The (001) surface of Sr4RhAu [P4/mmm] was studied in ML-PBEsol, where its work function equals 3.0 eV. tetragonal V₄WMo₃ [No. 123] was studied in ML-r2SCAN, where its formation energy equals -0.1 eV per atom. monoclinic Mn(H₂PO₄)₂ [No. 15] was studied in ML-r²SCAN+U and HSE06, where its electronic permittivity equals 2.5. Within ML-r²SCAN+rVV10, a-(ZrO₂)₀.₅₃(WO₃)₀.₄₇ (remark: a learned potential made the glass) is found to have a Young's modulus of 68 GPa.